Machine-learning estimates, not calculations

{"compound": "α-quartz SiO2", "system": "extra Cu atom between lattice sites with substitutional Sc on the Si site as its nearest neighbour", "method": "estimated HSE06", "remark": "shallow levels aren't counted", "E(0/-2) − E_VBM [eV]": 6.69}
{"compound": "zinc-blende GaP", "system": "nearest-neighbor pair of an O interstitial and substitutional Ag on the Ga sublattice", "method": "estimated HSE06", "remark": "shallow levels aren't counted", "0/-1 ionization level above the VBM [eV]": 0.41}
{"compound": "quartz-type GeO2", "system": "Ti_Ge substitutional defect and interstitial Cu side by side", "method": "ML-HSE06", "remark": "shallow levels aren't counted", "+2/+1 charge-state transition energy above the VBM [eV]": 1.33}
{"compound": "A-lanthanum oxide", "system": "vanadium at an interstitial site neighboring La-site Fe", "method": "ML-predicted DFT-HSE06", "remark": "shallow levels aren't counted", "(3-/4-) charge transition level above the VBM [eV]": 5.19}
{"compound": "zircon-type ZrSiO4", "system": "N at a site normally held by O in the first coordination shell of one C atom in place of a host O atom", "method": "surrogate HSE06", "remark": "shallow levels aren't counted", "+5/+3 charge-state transition energy above the VBM [eV]": 1.92}
{"compound": "wurtzite BeO", "space_group": "P63mc", "system": "empty Be lattice site adjacent to C on the Be sublattice", "method": "estimated HSE06", "remark": "shallow levels aren't counted", "+1/0 level relative to the VBM [eV]": 1.18}
{"compound": "sinoite (Si2N2O)", "system": "Fe in place of one Si atom paired with Ga at a N site", "method": "ML-estimated HSE06", "remark": "shallow levels aren't counted", "ε(+1/0) referenced to the valence band edge [eV]": 1.78}
{"compound": "wurtzite AlN", "system": "nearest-neighbor pair of phosphorus in place of one nitrogen atom and lanthanum replacing an aluminum atom", "method": "estimated HSE06", "remark": "shallow levels aren't counted", "thermodynamic charge transition level (+3/+2) from the valence band [eV]": 0.59}
{"compound": "monoclinic HfO2", "space_group": "P21/c", "system": "nearest-neighbor pair of a N_O substitution and B on the Hf site", "method": "ML-predicted HSE06", "remark": "shallow levels aren't counted", "-2/-3 ionization level above the VBM [eV]": 5.59}
{"compound": "beta-silicon nitride", "system": "interstitial vanadium paired with a lanthanum atom occupying a silicon lattice site", "method": "ML-HSE06 hybrid DFT", "remark": "shallow levels aren't counted", "E(-1/-2) - E_VBM [eV]": 5.4}
{"compound": "zinc-blende GaAs", "system": "germanium on the gallium site next to molybdenum replacing a gallium atom", "method": "surrogate HSE06", "remark": "shallow levels aren't counted", "thermodynamic charge transition level (+1/0) from the valence band [eV]": 0.9}
{"compound": "wurtzite GaN", "system": "first-neighbour pair formed by the Sr_Ga substitutional defect and the Ge-on-Ga substitution", "method": "ML-HSE06", "remark": "shallow levels aren't counted", "ε(+1/0) above the valence band maximum [eV]": 0.36}
{"compound": "diamond cubic Si", "system": "first-neighbour pair formed by an empty Si lattice site and Ag occupying one Si site", "method": "ML-estimated HSE06", "remark": "shallow levels aren't counted", "transition level above valence band (0/-1) [eV]": 0.41}
{"compound": "rutile TiO2", "system": "In on Ti's site next to interstitial N", "method": "ML-estimated HSE06", "remark": "shallow levels aren't counted", "ε(+2/+1) − E_V [eV]": 0.79}
{"compound": "diamond (C)", "system": "Cr at an interstitial site immediately neighbouring one C atom in an interstitial position", "method": "ML-estimated HSE06", "remark": "shallow levels aren't counted", "ε(+2/+1) above the valence band maximum [eV]": 0.77}
{"compound": "bulk 2H-WS2", "system": "Sb-on-W substitution in the first coordination shell of substitutional Be on the W site", "method": "surrogate HSE06", "remark": "shallow levels aren't counted", "ε(-3/-4) referenced to the valence band edge [eV]": 1.48}